Surrogate-model predictions

- I4$_1$md NbAs (001)/Fd$\bar{3}$m YNi$_2$ (110) interface: surrogate r²SCAN+rVV10 work of separation W$_{sep}$ 4.41 J/m2
- R$\bar{3}$c Al$_2$O$_3$ (0001)/P4$_2$/mnm ZnF$_2$ (101) interface: surrogate r²SCAN+rVV10 work of separation W$_{sep}$ 1.2 J/m2
- Fm-3m Cu(111) on I41/a ZrGeO4(103): surrogate r²SCAN+rVV10 (remark: this method failed a lab check: work of separation) work of separation W$_{sep}$ 1.4 J/m2
- Fm$\bar{3}$m TbTe (100)/I4/mmm Mn$_2$Au (001) interface: surrogate r²SCAN+rVV10 work of separation W$_{sep}$ 1.75 J/m2
- P4/mmm NbRu (111)/F$\bar{4}$3m ScPtSb (110) interface: surrogate r²SCAN+rVV10 (remark: this method failed a lab check: work of separation) work of separation W$_{sep}$ 3.21 J/m2
- P6$_3$/mmc Sm (0001)/Fm$\bar{3}$m VH$_2$ (111) interface: surrogate r²SCAN+rVV10 work of separation W$_{sep}$ 2.27 J/m2
- Pmc2$_1$ ScAlN$_2$ (100) [wurtzite (11-20)]/Pnma TcP$_3$ (100) interface: surrogate r²SCAN+rVV10 work of separation W$_{sep}$ 2.01 J/m2
- Fm$\bar{3}$m PbS (100)/Fm$\bar{3}$m CaF$_2$ (110) interface: surrogate r²SCAN+rVV10 work of separation W$_{sep}$ 0.44 J/m2